Surrogate-model predictions

Within ML-predicted HSE06, a complex of one Ag atom in place of a host Ga atom and an interstitial F atom at nearest-neighbour separation in zinc-blende GaAs is found to have a binding energy associated with Ag_Ga(-1) + F_i(-1) → Ag_Ga–F_i(-2) of 0 eV. Within ML-estimated HSE06, Te occupying one O site with the Ba-on-Al substitution as its nearest neighbour in alpha-Al2O3 is found to have a binding energy evaluated at the valence band's top of 2.43 eV.